Machine-learning estimates, not calculations

tetragonal VNi3(001) grown on rhombohedral KLaO2(10-14) by ML-estimated r2SCAN+rVV10 (remark: this method failed a lab check: work of separation) → W_sep 1.4 J m-2
fluorite-type PtIn2(111) grown on hexagonal AlN(10-10) by ML-estimated r2SCAN+rVV10 (remark: this method failed a lab check: work of separation) → W_sep 1.3 J m-2
I4/mcm Cr5B3(001) on Fm-3m CoSi2(110) by ML-estimated r2SCAN+rVV10 → W_sep 5 J m-2
orthorhombic Ag2O3(010) grown on half-Heusler NbFeSb(110) by ML-estimated r2SCAN+rVV10 → W_sep 6.3 J m-2
rhombohedral MoB2(10-11) grown on trigonal TiS2(0001) by ML-estimated r2SCAN+rVV10 (remark: this method failed a lab check: work of separation) → W_sep 2 J m-2
orthorhombic Zr2Se(110) grown on orthorhombic Ba2ZnAs2(010) by ML-estimated r2SCAN+rVV10 (remark: this method failed a lab check: work of separation) → W_sep 1.2 J m-2
rhombohedral B13C2(01-12) grown on cubic ZnS(100) by ML-estimated r2SCAN+rVV10 (remark: this method failed a lab check: work of separation) → W_sep 2.9 J m-2
Fm-3m LaS(100) on Fd-3m YNi2(111) by ML-estimated r2SCAN+rVV10 → W_sep 1.9 J m-2
cubic YB6(111) grown on TaN(10-10) (P-62m) by ML-estimated r2SCAN+rVV10 → W_sep 3.6 J m-2
hexagonal Mo2GaC(10-10) grown on cubic AlSb(110) by ML-estimated r2SCAN+rVV10 (remark: this method failed a lab check: work of separation) → W_sep 1.1 J m-2
film of Ag(111) on V-terminated A15-structured V3Si(111) by ML-estimated r2SCAN+rVV10 (remark: this method has passed no lab check, and failed one on pairs that react) → W_sep 2.5 J m-2
hexagonal Ti(0001) grown on rock-salt KF(100) by ML-estimated r2SCAN+rVV10 (remark: this method failed a lab check: work of separation) → W_sep 0.7 J m-2
cubic ZrN(100) grown on tetragonal Zr3Te(100) by ML-estimated r2SCAN+rVV10 → W_sep 2.2 J m-2
Fm-3m TiC(100) on Pnma CaH2(001) by ML-estimated r2SCAN+rVV10 (remark: this method failed a lab check: work of separation) → W_sep 1 J m-2
I4/mmm Hf3Te2(001) on R-3m BaGeF6(10-10) by ML-estimated r2SCAN+rVV10 (remark: this method failed a lab check: work of separation) → W_sep 0.2 J m-2
tetragonal AlInAs2(112) [zincblende (110)] grown on tetragonal CuInSe2(110) by ML-estimated r2SCAN+rVV10 → W_sep 1.3 J m-2